an ML model of a learned potential predicts that amorphous Ge0.07Sb0.1Te0.71Se0.12 has a density of 5.6 g/cm³. an ML model of the study of adsorption in HSE06+D4 (starting from r2SCAN's structures) gives a (0001) slab of hexagonal Al1 Au1 Pt1 (P-62m) an adsorption energy of H by HSE06+D4 of -0.4 eV. ML-r2SCAN meta-GGA gives the HfSiO4–largely disordered PdRu interface, interfacial oxygen 2 nm⁻² (remark: a learned potential made the glass; this method failed a lab check) an effective work function of 5.3 eV. ML-HSE06 hybrid DFT gives monoclinic Au1 K1 O8 W2 (C2/c) an electronic permittivity of 4.1. ML-r2SCAN+rVV10 gives a (100) slab of orthorhombic Mg2 Te3 Zn1 (Imm2) a surface energy of 0.4 J/m². ML-r2SCAN meta-GGA predicts that triclinic B4 Ge1 O7 (P-1) has a static dielectric constant of 5.7. ML-r2SCAN with HSE06's shift predicts that amorphous Hf0.42B0.4Sc0.09Ca0.09O1.665 (remark: a learned potential made the glass; this method failed a lab check) has a predicted Tauc gap of 5.9 eV. ML-HSE06 hybrid DFT gives amorphous Si0.12Sb0.08Se0.47S0.33 (remark: a learned potential made the glass) a predicted gap without tail states of 2.3 eV. ML-r2SCAN+rVV10 gives a neutral vacancy on the oxygen sublattice (V_O) in triclinic C11H9N3O (P-1) (O-rich) a formation energy of 2.9 eV. ML-r2SCAN meta-GGA gives SrC18H (P-6) a predicted band gap of 0.0 eV. ML-r2SCAN meta-GGA predicts that the Al2O3–AlIr interface, interfacial oxygen 2 nm⁻² (remark: a learned potential made the glass; this method failed a lab check) has an effective work function of 4.6 eV. ML-r2SCAN meta-GGA gives orthorhombic Bi5 Fe6 Mn8 Si4 (Cmmm) a formation energy of 0.0 eV per atom.